# Estimates from a network trained on simulations for real and hypothetical materials

ML-r²SCAN run on ScV5Si2NiIr6 (space group No. 1) finished: ρ0λ along the best axis = 27.8 ×10⁻¹⁶ Ω m²
ML-r²SCAN run on Zn2Ga6Zr (space group No. 146) finished: ε2 at 1 eV excluding the intraband (Drude) term = 77
ML-r²SCAN run on MgZn2In8Ga4 (space group No. 63) finished: hyperbolic spectral bandwidth Δ(ħω) = 0.000 eV
ML-r2SCAN and r2SCAN+rVV10 run on tin(II) monofluorophosphate (SnPO3F) (space group No. 14) finished: highest polar LO phonon frequency = 1212 cm⁻¹